Machine-learning estimates, not calculations

compound; space group; case; method; result
sapphire (Al2O3); -; Si_Al–Si_Al; estimated DFT-HSE06; pair binding energy (energy released on pairing) for Fermi energy at the valence band edge -0.4 eV
C; Fd-3m; Ge on C's site next to a vacancy of C; ML-estimated DFT-HSE06; pair binding energy (energy released on pairing) for Fermi energy at the conduction band edge 8.46 eV